Y₈NSe₄S₃ [R3̄m] by ML-DFT-r2SCAN => phonon-limited resistivity at 300 K 64 μΩ cm
LaCo₃O₆ [C2/m] by ML-r²SCAN+U => electron effective mass 2.06 electron masses
cubic Ca₃SnO(110)/cubic LuMg(100) interface by ML-r²SCAN+rVV10 (remark: this method failed a lab check) => work of separation 1.25 J/m²
CaZrMgIrO₆ [P2₁] by ML-r²SCAN+rVV10 => shear modulus 74 GPa
Cd in Ir at 750 K by ML-DFT-r2SCAN => free energy of segregation to grain boundaries -0.80 eV
Ba₂Sn₃O₈ [C2/m] by ML-DFT-r2SCAN (remark: without LO-TO splitting) => highest zone-center phonon 618 cm⁻¹
MnPt₃Zn₂ [P4/mmm] by ML-DFT-r2SCAN => plasma frequency 4.88 eV
orthorhombic Pd₃B(001)/trigonal GaPO₄(101̄0) interface by ML-r²SCAN+rVV10 (remark: this method failed a lab check) => work of separation 0.84 J/m²
rhombohedral GeTe(112̄0)/half-Heusler TaRuSb(110) interface by ML-r²SCAN+rVV10 (remark: this method failed a lab check) => work of separation 2.00 J/m²
RbZnP₃O₉ [C2/m] by ML-DFT-r2SCAN => hole mass 4.9 m_e
Hg2Rh3Sn [P-3m1], (01-14) surface by ML-r²SCAN+rVV10 => work function 4.77 eV
Ti₂Sn [P6₃/mmc] by ML-r²SCAN+rVV10, quasi-harmonic to first order => mean linear thermal expansion at 300 K by r2SCAN 9.4 10⁻⁶/K